A fitted model's guesses for known or invented materials

* Cs₄RbCuO₃ [No. 12]: ML-DFT-r2SCAN phonon band center 147 1/cm
* Sr₂Pd₄Sb₃Al [No. 115]: ML-DFT-r2SCAN ε′(633 nm) -7.0